Formula	Space group	System	Functional	Heat-capacity-weighted anharmonic phonon linewidth as a percentage of frequency
CsNaSe	P31m	for T = 300 K	ML-r2SCAN+rVV10	3.44
CaLu2O4	Cmcm	for T = 300 K	ML-r2SCAN	2.45
Li2SrGeS4	I-42m	for T = 300 K	ML-r2SCAN+rVV10	1.79
MnNbS4	P-1	for T = 300 K	ML-r2SCAN+U	2.61
Li2ThTl2Cd3Te2S5	P-1	for T = 300 K	ML-r2SCAN	6.11
BiRh(BO3)2	Pm	at 300 K	ML-r2SCAN	1.51
Tb2Te2Se	Ibam	for T = 300 K	ML-r2SCAN+rVV10	2.57
KRbUPb2Se6	P-1	for T = 300 K	ML-r2SCAN	5.23
Ca2Y8Fe10W7O51	Pna21	for T = 300 K	ML-r2SCAN+U	2.58
GaVO4 (gallium vanadate)	C2/m	for T = 300 K	ML-r2SCAN+U	3.69
Sc4MgGe3O13	P63	for T = 300 K	ML-r2SCAN	2.77
pyrochlore gadolinium stannate	-	for T = 300 K	ML-r2SCAN	3.35
CdPdO3	R-3	for T = 300 K	ML-r2SCAN	1.20
Mg2CdS3	P-3	at 300 K	ML-r2SCAN	1.95
NaInSiSe4	I-4	for T = 300 K	ML-r2SCAN+rVV10	3.42
SrWON2	Amm2	for T = 300 K	ML-r2SCAN	1.85
KAlSnS4	I-4	for T = 300 K	ML-r2SCAN+rVV10	3.53
Ba3BCNBr2	Pnma	for T = 300 K	ML-r2SCAN	4.13
K2ZrS3	Cmcm	for T = 300 K	ML-r2SCAN+rVV10	6.85
MgNiZn3O8	R-3m	for T = 300 K	ML-r2SCAN+U	2.18
K12Li2HfMg3S12	P2/c	for T = 300 K	ML-r2SCAN+rVV10	3.86
BaTa2Ni3Pd2O15	P21	for T = 300 K	ML-r2SCAN+U	1.67
RbBaYWO6	P42/mmc	for T = 300 K	ML-r2SCAN	2.65
KGaTi2O6	C2/c	for T = 300 K	ML-r2SCAN	2.70
CrTi3O8	Cm	for T = 300 K	ML-r2SCAN+U	2.60
Mn3GaO6	Ia-3	at 300 K	ML-r2SCAN	1.99
Lu2InIrO8	Cmmm	for T = 300 K	ML-r2SCAN	1.90
TlBH4 (thallium(I) borohydride)	F-43m	for T = 300 K	ML-r2SCAN	7.90
Ti4MnPt2S14	P21	for T = 300 K	ML-r2SCAN+rVV10	1.47
Ba3B2Se6	C2/c	for T = 300 K	ML-r2SCAN+rVV10	2.13
Ag2MgSiTe4	I-42m	for T = 300 K	ML-r2SCAN	4.82
UV3O10	P-1	for T = 300 K	ML-r2SCAN	2.64